{"formula": "NaCl3 (sodium trichloride)", "sg": "Pnma, no. 62", "xc": "ML-HSE06 hybrid DFT", "predicted VBM–CBM gap [eV]": 3.82}
{"formula": "Na2YZr2Cr5Te6S8", "sg": "P-31m", "xc": "ML-HSE06 hybrid DFT", "predicted VBM–CBM gap [eV]": 0.58}
{"formula": "ZnBi3As2N6", "sg": "I4mm", "xc": "ML-G0W0 with spin-orbit coupling", "predicted VBM–CBM gap [eV]": 0.60}
{"formula": "Li2SiAgH4", "sg": "I-42m, no. 121", "xc": "ML-HSE06 hybrid DFT", "predicted VBM–CBM gap [eV]": 0.09}
{"formula": "Cs4Tl6Zn3Ni2O10", "sg": "P21/c, no. 14", "xc": "ML-HSE06 hybrid DFT", "predicted VBM–CBM gap [eV]": 2.31}
{"formula": "GaTiO3F", "sg": "P42/m, no. 84", "xc": "ML-HSE06 hybrid DFT", "predicted VBM–CBM gap [eV]": 4.33}
{"formula": "TiMn6Al5", "sg": "Immm, no. 71", "xc": "ML-HSE06 hybrid DFT", "predicted VBM–CBM gap [eV]": 0.00}
{"formula": "N4H3BrO4", "sg": "P-1", "xc": "ML-HSE06 hybrid DFT", "predicted VBM–CBM gap [eV]": 3.93}
{"formula": "Cs3K8SbTe4", "sg": "I4/m, no. 87", "xc": "ML-HSE06 hybrid DFT", "predicted VBM–CBM gap [eV]": 1.75}
{"formula": "CaCoF4", "sg": "I4/mcm, no. 140", "xc": "ML-HSE06 hybrid DFT", "predicted VBM–CBM gap [eV]": 5.34}
{"formula": "Cs3Ni2Se4", "sg": "P-1, no. 2", "xc": "ML-HSE06 hybrid DFT", "predicted VBM–CBM gap [eV]": 1.60}
{"formula": "Y2In2GaCu3Pd12", "sg": "P21/m, no. 11", "xc": "ML-HSE06 hybrid DFT", "predicted VBM–CBM gap [eV]": 0.00}